Estimated by a model fitted to DFT

estimated r2SCAN gives W interstitial migration in cuprite Cu<sub>2</sub>O (q = +6) a migration barrier of 1.56 eV.
surrogate HSE06 gives Co at an interstitial site complexed with a substitutional Pd atom (Co<sub>i</sub>–Pd<sub>Si</sub>) in Si (remark: shallow levels aren't counted) an acceptor ionization energy (-/0) of 0.89 eV.
ML-predicted HSE06 gives Mn at an interstitial site complexed with an O monovacancy (Mn<sub>i</sub>–V<sub>O</sub>) in monoclinic HfO<sub>2</sub> [P2<sub>1</sub>/c, no. 14] a pair binding energy ((V<sub>O</sub>–Mn<sub>i</sub>)<sup>•••••</sup> from V<sub>O</sub><sup>••</sup> + Mn<sub>i</sub><sup>•••</sup>, positive = bound) of -0.81 eV.
estimated r2SCAN gives vacancy-assisted diffusion of substitutional W on In sites in bixbyite In<sub>2</sub>O<sub>3</sub> (q = -2) a migration barrier of 3.22 eV.
estimated HSE06 gives a Sc dopant on a C site complexed with antisite C on the Si sublattice (Sc<sub>C</sub>–C<sub>Si</sub>) in 4H-SiC [P6<sub>3</sub>mc, no. 186] a pair binding energy ((C<sub>Si</sub>–Sc<sub>C</sub>)<sup>•</sup> from C<sub>Si</sub><sup>×</sup> + Sc<sub>C</sub><sup>•</sup>, positive = bound) of 2.47 eV.
estimated HSE06 gives a La dopant on a Ga site complexed with an Ag dopant on a Ga site (La<sub>Ga</sub>–Ag<sub>Ga</sub>) in gallium antimonide GaSb a pair binding energy ((Ag<sub>Ga</sub>–La<sub>Ga</sub>)<sup>×</sup> from Ag<sub>Ga</sub><sup>×</sup> + La<sub>Ga</sub><sup>×</sup>, positive = bound) of 0.15 eV.
surrogate HSE06 gives a Nb dopant on a Zn site complexed with a Li dopant on a Zn site (Nb<sub>Zn</sub>–Li<sub>Zn</sub>) in zinc selenide ZnSe (remark: shallow levels aren't counted) an acceptor ionization energy (-/0) of 2.29 eV.
ML-predicted HSE06 gives Ba on La's site next to C on Al's site in rhombohedral LaAlO3 [R-3c] (remark: shallow levels aren't counted) an E(2+/3+) - E<sub>VBM</sub> of 0.26 eV.
ML-predicted HSE06 predicts that F at an interstitial site complexed with a La dopant on a B site (F<sub>i</sub>–La<sub>B</sub>) in hexagonal BN (remark: shallow levels aren't counted) has a donor ionization energy (0/+) of 3.95 eV.
estimated HSE06 gives an O monovacancy complexed with a Se dopant on an O site (V<sub>O</sub>–Se<sub>O</sub>) in theta-Al<sub>2</sub>O<sub>3</sub> [C2/m, no. 12] a pair binding energy ((Se<sub>O</sub>–V<sub>O</sub>)<sup>•••</sup> from Se<sub>O</sub><sup>•</sup> + V<sub>O</sub><sup>••</sup>, positive = bound) of -0.26 eV.
ML-predicted HSE06 gives vanadium at an interstitial site complexed with a Mg dopant on a Zn site in indium gallium zinc oxide InGaZnO<sub>4</sub> [P2/m, no. 10] (atomically ordered alloy) a pair binding energy ((Mg<sub>Zn</sub>–vanadium<sub>i</sub>)<sup>•••</sup> from Mg<sub>Zn</sub><sup>×</sup> + vanadium<sub>i</sub><sup>•••</sup>, positive = bound) of 0.02 eV.
ML-predicted HSE06 gives Cu at an interstitial site complexed with a Br dopant on an O site (Cu<sub>i</sub>–Br<sub>O</sub>) in magnesium oxide MgO a pair binding energy ((Br<sub>O</sub>–Cu<sub>i</sub>)<sup>•••</sup> from Br<sub>O</sub><sup>•</sup> + Cu<sub>i</sub><sup>••</sup>, positive = bound) of -0.57 eV.